{"compound": "Ag1 Cl4 Na1", "space_group": "#14", "system": "zinc interstitial (Znᵢ)", "method": "an ML model of the study of a defect (r2SCAN+rVV10, against HSE06's band edges, with one trapped carrier's self-interaction removed)", "remark": "further charges may be stable", "E_form (mid-gap Fermi level, growth conditions favoring the defect) [eV]": 0.84}
{"compound": "Mg3 O4 Zn1", "space_group": "#8", "system": "aluminum-for-zinc substitution (Al_Zn), in the growth regime where the defect forms most readily", "method": "ML-r2SCAN with HSE06 band edges", "remark": "further charges may be stable", "defect formation enthalpy with the Fermi energy at midgap [eV]": -0.80}
{"compound": "Ag1 Ga1 Se3 Zn1", "space_group": "#8", "system": "carbon interstitial (Cᵢ)", "method": "an ML model of the study of a defect (r2SCAN+rVV10, against HSE06's band edges)", "remark": "further charges may be stable", "E_form (mid-gap Fermi level, growth conditions favoring the defect) [eV]": 4.24}
{"compound": "Ag1 P2 Sb1 Se6", "space_group": "#163", "system": "bromine-for-selenium substitution (Br_Se), in the growth regime where the defect forms most readily", "method": "ML-r2SCAN+rVV10 with HSE06 band edges", "remark": "further charges may be stable", "defect formation enthalpy with the Fermi energy at midgap [eV]": 1.11}
{"compound": "BaSiO3", "space_group": "P4mm", "system": "O vacancy, in the growth that favours it most", "method": "ML-r2SCAN with HSE06 band edges", "remark": "further charges may be stable", "defect formation enthalpy with the Fermi energy at midgap [eV]": -0.72}
{"compound": "In1 K1 Mg1 P2", "space_group": "#12", "system": "titanium-for-magnesium substitution (Ti_Mg), in the growth regime where the defect forms most readily", "method": "ML-r2SCAN with HSE06 band edges", "remark": "further charges may be stable", "defect formation enthalpy with the Fermi energy at midgap [eV]": 0.99}
{"compound": "Cs1 F6 Ta1", "space_group": "#166", "system": "vacant tantalum site (Va_Ta), in the growth regime where the defect forms most readily", "method": "ML-r2SCAN with HSE06 band edges", "remark": "further charges may be stable", "defect formation enthalpy with the Fermi energy at midgap [eV]": 4.32}
{"compound": "CdGeO3", "space_group": "C2/c", "system": "Bi on Ge's site, in the growth that favours it most", "method": "ML-r2SCAN with HSE06 band edges", "remark": "further charges may be stable", "defect formation enthalpy with the Fermi energy at midgap [eV]": 1.88}